amorphous Ge0.53Y0.38Sc0.09O1.35N0.277 by ML-DFT (r2SCAN) (remark: a learned potential made the glass) -> formation energy -2.55 eV/atom
amorphous Si54La46 oxide by ML-DFT (r2SCAN) (remark: a learned potential made the glass) -> formation energy -3.34 eV/atom
amorphous (SiO2)0.726(La2O3)0.242(Sc2O3)0.032 by ML-DFT (r2SCAN) (remark: a learned potential made the glass) -> formation energy -3.30 eV/atom
amorphous Si73Mo18Al7La2 oxide by ML-DFT (r2SCAN) (remark: a learned potential made the glass) -> formation energy -2.84 eV/atom
amorphous Si0.8Al0.2O1.031N0.58 by ML-DFT (r2SCAN) (remark: a learned potential made the glass) -> formation energy -2.18 eV/atom
amorphous Al0.77Si0.23O1.298N0.211 by ML-DFT (r2SCAN) (remark: a learned potential made the glass) -> formation energy -2.77 eV/atom
non-crystalline Si₂₃.₇Sr₈.₄Ti₆.₁O₄₈.₇N₁₃ by ML-DFT (r2SCAN) (remark: a learned potential made the glass) -> formation energy -2.64 eV/atom
amorphous (Al2O3)0.361(SiO2)0.313(TiO2)0.327 by ML-DFT (r2SCAN) (remark: a learned potential made the glass) -> formation energy -3.06 eV/atom
amorphous Al11Ge6Se42S41 by ML-r2SCAN+D3 (remark: a learned potential made the glass) -> formation energy -0.22 eV/atom
amorphous Ge4As22Sb8Te55Se11 by ML-r2SCAN+D3 (remark: a learned potential made the glass) -> formation energy 0.06 eV/atom
amorphous La0.5Al0.5O0.75N0.5 by ML-DFT (r2SCAN) (remark: a learned potential made the glass) -> formation energy -2.49 eV/atom
amorphous Ge60S40 by ML-r2SCAN+D3 (remark: a learned potential made the glass) -> formation energy -0.08 eV/atom
amorphous Ge28Si6Sb18Te41S7 by ML-r2SCAN+D3 (remark: a learned potential made the glass) -> formation energy 0.02 eV/atom
amorphous (Ta2O5)0.429(SiO2)0.571 by ML-DFT (r2SCAN) (remark: a learned potential made the glass) -> formation energy -2.92 eV/atom
amorphous Ge9Te91 by ML-r2SCAN+D3 (remark: a learned potential made the glass) -> formation energy 0.10 eV/atom
amorphous Al30Te59Se11 by ML-r2SCAN+D3 (remark: a learned potential made the glass) -> formation energy -0.33 eV/atom
amorphous Si10Sb9Se52Te29 by ML-r2SCAN+D3 (remark: a learned potential made the glass) -> formation energy -0.11 eV/atom
amorphous Ge29Sb4S32Se35 by ML-r2SCAN+D3 (remark: a learned potential made the glass) -> formation energy -0.21 eV/atom
amorphous (SiO2)0.526(SrO)0.421(La2O3)0.053 by ML-DFT (r2SCAN) (remark: a learned potential made the glass) -> formation energy -3.21 eV/atom
amorphous Ge28Sb8Te64 by ML-r2SCAN+D3 (remark: a learned potential made the glass) -> formation energy 0.05 eV/atom
amorphous As20Ge13Se52S15 by ML-r2SCAN+D3 (remark: a learned potential made the glass) -> formation energy -0.09 eV/atom
amorphous As90Ti10 oxide by ML-DFT (r2SCAN) (remark: a learned potential made the glass) -> formation energy -1.90 eV/atom
amorphous Si21Sb6Te19Se54 by ML-r2SCAN+D3 (remark: a learned potential made the glass) -> formation energy -0.23 eV/atom
amorphous Sb67Ti30Sc3 oxide by ML-DFT (r2SCAN) (remark: a learned potential made the glass) -> formation energy -2.12 eV/atom